Machine-learning estimates, not calculations

According to estimated r2SCAN+rVV10, F-43m AlAs(110) on Pnnm OsSb2(101) has a W$_{sep}$ of 1.4 J m-2.
According to estimated r2SCAN+rVV10, ZrB$_{12}$ (110) on a CsH (110) substrate (remark: this method failed a lab check: work of separation) has a W$_{sep}$ of 1 J m-2.
At the estimated r2SCAN+rVV10 level, PtSe$_2$ (0001) on a SnSe (100) (Pnma) substrate (remark: this method failed a lab check: work of separation) shows a W$_{sep}$ of 0.4 J m-2.
At the estimated r2SCAN+rVV10 level, NbSi$_2$ (11−21) covered by Ru (0001) (remark: this method has passed no lab check, and failed one on pairs that react) shows a W$_{sep}$ of 5.1 J m-2.
At the estimated r2SCAN+rVV10 level, Sn (101) on a MgCN$_2$ (11-20) substrate (remark: this method failed a lab check: work of separation) shows a W$_{sep}$ of 0.4 J m-2.
According to estimated r2SCAN+rVV10, Pa-3 RuS2(100) on Fm-3m CaO(100) has a W$_{sep}$ of 0.5 J m-2.
According to estimated r2SCAN+rVV10, FePt (101) on a V (110) substrate has a W$_{sep}$ of 5.2 J m-2.
At the estimated r2SCAN+rVV10 level, AlF$_3$ (11−20) covered by Mg (0001) (remark: this method failed a lab check: a work of adhesion's change between two substrates) shows a W$_{sep}$ of 0.4 J m-2.